- interface of GaN with In0.1875Al0.375Ga0.4375N, coherently strained to (10−10)-oriented In0.375Al0.5Ga0.125N: ML-HSE06 + spin-orbit coupling (remark: this method failed a lab check) conduction band offset of In0.1875Al0.375Ga0.4375N with respect to GaN -0.01 eV
- HfTi2Se3O3 (I-4m2): ML-rev-vdW-DF2 predicted band-gap energy 0.00 eV
- zirconium vanadium arsenide (ZrVAs) (No. 62), (101) surface plane: ML-DFT-r2SCAN γ_surf 1.94 J m-2
- Sr5P2Te2 (No. 64): ML-r2SCAN+rVV10 me* 0.68 m₀
- copper magnesium lithium telluride (CuMg2LiTe2) (No. 119): ML-r2SCAN+rVV10, without spin-orbit coupling, averaged at 300 K, over all directions avg. mh* 0.67 m₀
- sodium thallium bromide (NaTl2Br3) (No. 71): ML-DFT-HSE06 predicted band-gap energy 3.19 eV
- dibismuth triselenide (No. 62), point defect Sr_Bi: an ML model of the study of a defect (r2SCAN+rVV10, against HSE06's band edges) (remark: further charges may be stable) mid-gap defect formation energy in the most favourable chemical-potential limit 0.51 eV
- Ti5Al2C3 (0001) covered by NiSb2 (010): ML-r2SCAN+rVV10 (remark: this method failed a lab check) ideal work of separation (W_sep) 3.03 J m-2
- interface of In0.25Al0.75As0.4375P0.5625 with In0.1875Al0.3125Ga0.5As, coherently strained to (001)-oriented GaAs: ML-HSE06 + spin-orbit coupling (remark: this method failed a lab check) valence band offset of In0.25Al0.75As0.4375P0.5625 with respect to In0.1875Al0.3125Ga0.5As -0.56 eV
- Li2GeAt3I3 (No. 162): ML-r2SCAN+rVV10 modulus of elasticity in shear 7.9 GPa
- intermetallic YPt9Ag2 (No. 123): ML-DFT-r2SCAN predicted band-gap energy 0.00 eV
- interface of Al0.8125Ga0.1875As0.375Sb0.625 with Ga0.6875Al0.3125Sb, coherently strained to (001)-oriented GaSb: ML-HSE06 + spin-orbit coupling (remark: this method failed a lab check) valence band offset of Al0.8125Ga0.1875As0.375Sb0.625 with respect to Al0.3125Ga0.6875Sb -0.34 eV
- intermetallic GaMg2Pt (No. 63), neutral point defect V_Mg, Mg-rich: ML-DFT-r2SCAN formation enthalpy 1.48 eV
- Pd2Ge (10-11) covered by SrBiO3 (10-1), fit 2: ML-r2SCAN+rVV10 (remark: this method failed a lab check) ideal work of separation (W_sep) 1.86 J m-2
- MgGa3OS4Cl (P-3m1): ML-r2SCAN+rVV10 enthalpy of formation -1.33 eV/atom
- non-crystalline Ge31Sb17Se52 (at.%): ML-r2SCAN+D3 (remark: a learned potential made the glass) predicted E_gap (excl. tail states) 1.45 eV